Estimated by a model fitted to DFT

* monoclinic ZrO2, cadmium diffusing interstitially, q=0: surrogate DFT-HSE06 migration barrier 2.06 eV
* HfO2 (Pca21), N migration by the vacancy mechanism, polar orthorhombic, on O's site, paired with a vacancy of O, charge +1: estimated DFT-r2SCAN migration barrier 1.24 eV